Machine-learning estimates for known or invented materials (not first-principles results):

orthorhombic VGa₂Co₂Si₂Ru (space group No. 65)
functional: ML-r²SCAN
ρ_0λ along the best axis: 14 ×10⁻¹⁶ Ω m²

orthorhombic Co₂Pd₅Zn (space group No. 55)
functional: ML-r²SCAN
ρ_0λ along the best axis: 12 ×10⁻¹⁶ Ω m²

tetragonal Sr₅Au₄Ge (space group No. 123)
functional: ML-r²SCAN
ρ_0λ along the best axis: 13 ×10⁻¹⁶ Ω m²

monoclinic Zr₂TiNi₄As₄ (space group No. 6)
functional: ML-r²SCAN
ρ_0λ along the best axis: 67 ×10⁻¹⁶ Ω m²

triclinic Fe₄CoZn₇ (space group No. 2)
functional: ML-r²SCAN
ρ_0λ along the best axis: 12 ×10⁻¹⁶ Ω m²

orthorhombic YScNiRh (space group No. 38)
functional: ML-r²SCAN
ρ_0λ along the best axis: 12 ×10⁻¹⁶ Ω m²

PrIrGe (space group Pnma)
functional: ML-r²SCAN
ρ_0λ along the best axis: 19 ×10⁻¹⁶ Ω m²

tetragonal La₂Ir₃PtSn₄ (space group No. 115)
functional: ML-r²SCAN
ρ_0λ along the best axis: 13 ×10⁻¹⁶ Ω m²

tetragonal La₂AuGa₇ (space group No. 99)
functional: ML-r²SCAN
ρ_0λ along the best axis: 27 ×10⁻¹⁶ Ω m²

Y4CO2S (space group P2/m)
functional: ML-r²SCAN
ρ_0λ along the best axis: 16 ×10⁻¹⁶ Ω m²

tetragonal SrY (space group No. 129)
functional: ML-r²SCAN
ρ_0λ along the best axis: 35 ×10⁻¹⁶ Ω m²

Mg2Au4Ga (space group C2/m)
functional: ML-r²SCAN
ρ_0λ along the best axis: 12 ×10⁻¹⁶ Ω m²

monoclinic RuSc₂Pt₆ (space group No. 12)
functional: ML-r²SCAN
ρ_0λ along the best axis: 13 ×10⁻¹⁶ Ω m²

orthorhombic Hf₂Sc (space group No. 63)
functional: ML-r²SCAN
ρ_0λ along the best axis: 15 ×10⁻¹⁶ Ω m²

orthorhombic GdCoSn (space group No. 62)
functional: ML-r²SCAN
ρ_0λ along the best axis: 29 ×10⁻¹⁶ Ω m²

hexagonal ordered Ti₀.₂₅Zr₀.₇₅N (space group No. 194)
functional: ML-r²SCAN
ρ_0λ along the best axis: 17 ×10⁻¹⁶ Ω m²

orthorhombic NdPd₂Ag₃ (space group No. 44)
functional: ML-r²SCAN
ρ_0λ along the best axis: 23 ×10⁻¹⁶ Ω m²

hexagonal LaAuSn (space group No. 189)
functional: ML-r²SCAN
ρ_0λ along the best axis: 77 ×10⁻¹⁶ Ω m²

Au2PdSn4 (space group Amm2)
functional: ML-r²SCAN
ρ_0λ along the best axis: 12 ×10⁻¹⁶ Ω m²

orthorhombic YCu₁₀Ag (space group No. 47)
functional: ML-r²SCAN
ρ_0λ along the best axis: 9 ×10⁻¹⁶ Ω m²

tetragonal PrCoZn₂Al (space group No. 123)
functional: ML-r²SCAN
ρ_0λ along the best axis: 23 ×10⁻¹⁶ Ω m²

hexagonal TaAl₅ (space group No. 182)
functional: ML-r²SCAN
ρ_0λ along the best axis: 15 ×10⁻¹⁶ Ω m²

monoclinic MgPt₃In₂ (space group No. 10)
functional: ML-r²SCAN
ρ_0λ along the best axis: 9 ×10⁻¹⁶ Ω m²

orthorhombic Ce₂YSb₃ (space group No. 71)
functional: ML-r²SCAN
ρ_0λ along the best axis: 49 ×10⁻¹⁶ Ω m²